Approximate values from a learned model for known or invented materials (not simulated directly).

Within an ML model of a learned potential, a-YSiON (24.4 at.% Y, 15 at.% Si, 48.5 at.% O and 12.1 at.% N) is found to have a density of 4.38 g/cm³. amorphous Sb92La8 oxide was studied in an ML model of a learned potential, where its density equals 4.57 g/cm³. amorphous Si72Ta23Al5 oxide was studied in an ML model of a learned potential, where its density equals 3.29 g/cm³. a-Ga–Ge–Te–S (15 at.% Ga, 46 at.% Ge, 23 at.% Te and 16 at.% S) was studied in an ML model of a learned potential, where its density equals 4.75 g/cm³. Within an ML model of a learned potential, a-SiAlScYON (13.3 at.% Si, 12.5 at.% Al, 10.9 at.% Sc, 3.6 at.% Y, 44.1 at.% O and 15.5 at.% N) is found to have a density of 3.34 g/cm³. amorphous Y59Si29Al12 oxide was studied in an ML model of a learned potential, where its density equals 4.22 g/cm³. Within an ML model of a learned potential, amorphous Si57Al31Ti12 oxynitride with 10% N is found to have a density of 2.56 g/cm³. amorphous Sb63La21Mg16 oxynitride with 10% N was studied in an ML model of a learned potential, where its density equals 5.11 g/cm³. a-Sn–Ge–Se–S (61 at.% Sn, 7 at.% Ge, 7 at.% Se and 25 at.% S) was studied in an ML model of a learned potential, where its density equals 5.02 g/cm³. Within an ML model of a learned potential, amorphous silicon yttrium titanium oxide (Y/(Si+Y+Ti) = 0.29, Ti/(Si+Y+Ti) = 0.17) is found to have a density of 3.36 g/cm³. Within an ML model of a learned potential, amorphous Si52La48 oxynitride with 27% N is found to have a density of 4.75 g/cm³. amorphous Al67Si29Ti4 oxide was studied in an ML model of a learned potential, where its density equals 2.69 g/cm³.